Approximate values from a learned model for possibly hypothetical materials (not calculations):

Zn$_{2}$In$_{2}$S$_{5}$ (I$\bar{4}$2m), hydrogen at an interstitial site, Δμ at the growth limit of lowest defect ΔH$_{f}$
functional: ML-r2SCAN with HSE06 band edges
remark: further charges may be stable
formation energy for E$_{F}$ in the middle of the band gap: 0.85 eV